A fitted model's guesses for possibly hypothetical materials (not simulated directly):

| compound | space group | method | splitting between the lowest and second-lowest conduction bands [eV] |
|---|---|---|---|
| As5Po7I | P-421m | ML-r²SCAN+rVV10 | 0.1 |
| K2W2O7 | Cmce | ML-r2SCAN meta-GGA | 0.0 |
| CsSrBrH2 | P4/mmm | ML-r²SCAN+rVV10 | 0.5 |
| KClO4 | F-43m | ML-r2SCAN meta-GGA | 1.8 |
| Na3Ca3GaP4 | P63mc | ML-r2SCAN meta-GGA | 0.6 |
| OBr | C2/m | ML-r²SCAN+rVV10 | 0.3 |
| C9H6N12O4Zn4 | R3m | ML-r²SCAN+rVV10 | 0.0 |
| LaScGeO5 | C2/c | ML-r2SCAN meta-GGA | 0.6 |
| P2H7FMo4O4S | P-1 | ML-r²SCAN+rVV10 | 0.1 |
| CsCa3SnS2O5 | R3m | ML-r2SCAN meta-GGA | 1.9 |
| Tl2LiI3 | R-3 | ML-r²SCAN+rVV10 | 0.4 |
| YClF2 | P63/m | ML-r²SCAN+rVV10 | 0.1 |
| Al24H22FeN4O2 | P-1 | ML-r²SCAN+rVV10 | 0.2 |
| C24H21F2AsO3 | P1 | ML-r²SCAN+rVV10 | 0.1 |
| CaAlB3O7 | Cmme | ML-r2SCAN meta-GGA | 0.4 |
| K2LiCuH4 | Fddd | ML-r2SCAN meta-GGA | 0.4 |